1. (20-21)-oriented YbY9In9GaAg3Pd6 surface (P-62m): ML-r2SCAN work function 3.7 eV
2. PdGa on Si(001), with segregated Al: ML-r2SCAN interface energy 0.8 J/m²
3. amorphous SiO2–HfO2 dielectric stack incorporating an interlayer of cesium oxide: ML-r2SCAN (remark: a learned potential made the glass; this method failed a lab check; the HfO2 is largely crystalline) threshold shift -2.19 V
4. GeAsPWO9 (Pnma): ML-r2SCAN+rVV10 hole mass 5 m_e
5. Y2CoSi2 (P4/mbm): ML-r2SCAN energy of formation -0.7 eV/atom
6. Hf2Co2Ga (Immm): ML-r2SCAN shear modulus 60 GPa
7. Au3Cr on amorphous ZrO2: ML-r2SCAN (remark: a learned potential made the glass) unrelaxed work of separation 1.3 J/m²
8. amorphous SiYOxNy (Si:Y = 66:34, O:N = 84:16): an ML model of a learned potential density 3.5 g/cm³